amorphous Ga–Ge–Te–Se (10 at.% Ga, 17 at.% Ge, 19 at.% Te and 54 at.% Se) by an ML model of a learned potential => density (d) 4.52 g/cm³
cubic SiGe (110) on top of cubic Na$_2$Se (111), fit 2 by ML-r2SCAN+rVV10 with HSE06 band edges => valence-band edge of SiGe above that of Na$_2$Se 0.48 eV
hexagonal BN (P6$_3$mc, No. 186), fluorine-for-nitrogen substitution, growth conditions giving the lowest defect formation energy by ML-r2SCAN with HSE06 band edges (remark: further charges may be stable) => E$_{form}$ (E$_F$ at midgap) 5.62 eV
orthorhombic CsBaAg$_2$Bi$_2$I$_{11}$ (Cmc2$_1$, No. 36) by ML-r2SCAN+rVV10 => hole effective mass 1.19 m_e